Output of a DFT surrogate for materials that may not exist (not calculations)

[ML-r2SCAN+rVV10] amorphous Ge51Se32Ta17 (remark: a learned potential made the glass): density (d) = 6.47 g/cm3
[ML-r2SCAN+rVV10] non-crystalline HfAlPOx (Hf:Al:P = 54:37:9) (remark: a learned potential made the glass): density (d) = 6.82 g/cm3
[ML-r2SCAN] amorphous W66Si23Ti11 (remark: a learned potential made the glass): density (d) = 14.40 g/cm3
[ML-r2SCAN+rVV10] non-crystalline Al-B-La-O-N (cation ratio Al:B:La = 60:32:8, N/(N+O) = 0.38) (remark: a learned potential made the glass): density (d) = 3.23 g/cm3
[ML-r2SCAN+rVV10] non-crystalline AlSiPOx (Al:Si:P = 52:32:16) (remark: a learned potential made the glass): density (d) = 2.58 g/cm3
[ML-r2SCAN+rVV10] non-crystalline Ge–Se–S (18 at.% Ge, 38 at.% Se and 44 at.% S) (remark: a learned potential made the glass): density (d) = 3.24 g/cm3
[ML-r2SCAN+rVV10] amorphous La59Hf21Co20 oxide (remark: a learned potential made the glass): density (d) = 6.87 g/cm3
[ML-r2SCAN+rVV10] non-crystalline Hf-Ca-O-N (cation ratio Hf:Ca = 74:26, N/(N+O) = 0.83) (remark: a learned potential made the glass): density (d) = 8.34 g/cm3
[ML-r2SCAN+rVV10] non-crystalline Ge–As–Sb–S (7 at.% Ge, 13 at.% As, 65 at.% Sb and 15 at.% S) (remark: a learned potential made the glass): density (d) = 5.53 g/cm3
[ML-r2SCAN+rVV10] non-crystalline AlMgSiOx (Al:Mg:Si = 51:29:20) (remark: a learned potential made the glass): density (d) = 2.92 g/cm3
[ML-r2SCAN+rVV10] amorphous Hf47La40Pb8Te5 oxide (remark: a learned potential made the glass): density (d) = 7.75 g/cm3
[ML-r2SCAN+rVV10] amorphous Zn6Ge10Te84 (remark: a learned potential made the glass): density (d) = 5.56 g/cm3